Estimates for ideal, clean interfaces

According to ML-predicted r2SCAN+rVV10, monoclinic ZrTe3(10-1) on a L10 NbIr(110) substrate has a work of separation of 2.6 J/m². According to ML-predicted r2SCAN+rVV10, fcc Rh(110) on a hexagonal BaAg5(11-21) substrate has a work of separation of 2.9 J/m². According to ML-predicted r2SCAN+rVV10, Pm-3m AuZn(110) on P-4m2 AlInP2(100) [zincblende (110)] (remark: this method failed a lab check: work of separation) has a work of separation of 1.6 J/m². According to ML-predicted r2SCAN+rVV10, P-62m TaN(10-11) on P21/m Ir4Si5(001) has a work of separation of 3.1 J/m². According to ML-predicted r2SCAN+rVV10, P63/mmc Ta4AlC3(0001) on Fm-3m Ni(111) has a work of separation of 5.2 J/m². According to ML-predicted r2SCAN+rVV10, tetragonal Mo2B(001) on a tetragonal Cu2ZnGeS4(001) substrate (remark: this method failed a lab check: work of separation) has a work of separation of 2.7 J/m². At the ML-predicted r2SCAN+rVV10 level, cubic LuMg(100) on a cubic SrTl(110) substrate shows a work of separation of 1.7 J/m². According to ML-predicted r2SCAN+rVV10, cubic NiMnSb(110) on a tetragonal CuGaS2(110) substrate (remark: this method failed a lab check: work of separation) has a work of separation of 1.1 J/m². According to ML-predicted r2SCAN+rVV10, Fd-3m TiW(100) [bcc (100)] on P4/nmm PrOCl(001) (remark: this method failed a lab check: work of separation) has a work of separation of 0.7 J/m². At the ML-predicted r2SCAN+rVV10 level, cubic LaZn(110) on a tetragonal NiSi3P4(102) substrate (remark: this method failed a lab check: work of separation) shows a work of separation of 2.3 J/m². At the ML-predicted r2SCAN+rVV10 level, rock-salt HoAs(100) on a rhombohedral MoS2(0001) substrate (remark: this method failed a lab check: work of separation) shows a work of separation of 0.6 J/m². According to ML-predicted r2SCAN+rVV10, I-42d ZnSiAs2(110) on P6222 CrSi2(10-10) has a work of separation of 1.8 J/m². According to ML-predicted r2SCAN+rVV10, hexagonal Ti(10-11) on a 4H SiC(0001)B substrate (remark: this method failed a lab check: work of separation) has a work of separation of 6 J/m². According to ML-predicted r2SCAN+rVV10, tetragonal Si3Ge(110) [diamond structure (100)] on an orthorhombic SrBi2Ta2O9(100) substrate has a work of separation of 3.1 J/m². According to ML-predicted r2SCAN+rVV10, Fm-3m NbN(100) on R-3m TlBiS2(01-12) (remark: this method failed a lab check: work of separation) has a work of separation of 0.9 J/m². At the ML-predicted r2SCAN+rVV10 level, rhombohedral Y2C(0001) on a trigonal IrGe4(0001) substrate shows a work of separation of 3.2 J/m². At the ML-predicted r2SCAN+rVV10 level, P63/mmc Mo2GaC(0001) on I-42m Cu2WS4(001) (remark: this method failed a lab check: work of separation) shows a work of separation of 2.2 J/m². According to ML-predicted r2SCAN+rVV10, R-3m CuRhO2(01-12) on Fddd SrN6(001) has a work of separation of 1.3 J/m². At the ML-predicted r2SCAN+rVV10 level, Pm-3m TiRe(110) on Cmcm NiB(010) shows a work of separation of 5.2 J/m². At the ML-predicted r2SCAN+rVV10 level, trigonal Ti2O(10-10) on a tetragonal K2MgH4(001) substrate (remark: this method failed a lab check: work of separation) shows a work of separation of 0.8 J/m². At the ML-predicted r2SCAN+rVV10 level, TiSi2(010) [Cmcm] on a rock-salt LiF(100) substrate (remark: this method failed a lab check: work of separation) shows a work of separation of 0.7 J/m². At the ML-predicted r2SCAN+rVV10 level, NaTl-type LiGa(110) on an orthorhombic Ir2Si(010) substrate shows a work of separation of 3.2 J/m². According to ML-predicted r2SCAN+rVV10, I4/mcm Hf2Si(211) on Pm-3m TiRu(110) has a work of separation of 4.4 J/m². At the ML-predicted r2SCAN+rVV10 level, Fm-3m Ag(110) on P-3m1 AgScSe2(10-10) (remark: this method failed a lab check: work of separation) shows a work of separation of 1 J/m². According to ML-predicted r2SCAN+rVV10, fcc Rh(110) on an orthorhombic Ca3AsN(100) substrate (remark: this method failed a lab check: work of separation) has a work of separation of 2.6 J/m². According to ML-predicted r2SCAN+rVV10, β′-TaRu(110) on a cubic MgAg(100) substrate has a work of separation of 2.9 J/m². At the ML-predicted r2SCAN+rVV10 level, cubic LaSe(100) on an aragonite-type LaBO3(100) substrate (remark: this method failed a lab check: work of separation) shows a work of separation of 1 J/m². According to ML-predicted r2SCAN+rVV10, cubic ScB12(110) on a CsCl-type TlCl(110) substrate (remark: this method failed a lab check: work of separation) has a work of separation of 1.2 J/m². At the ML-predicted r2SCAN+rVV10 level, Pnma Co2Si(100) on Pnnm Zr2Se(110) shows a work of separation of 4.5 J/m². According to ML-predicted r2SCAN+rVV10, cubic Ta3Al2C(100) on a perovskite Ti3AlC(111) substrate has a work of separation of 4.3 J/m². According to ML-predicted r2SCAN+rVV10, Rh(001) on Ta3N5(011) (pseudobrookite structure) (remark: this method failed its lab check) has a work of separation of 2.6 J/m². At the ML-predicted r2SCAN+rVV10 level, tetragonal HgCdTe2(100) [zincblende (110)] on a cubic PbTiO3(100) substrate shows a work of separation of 0.4 J/m².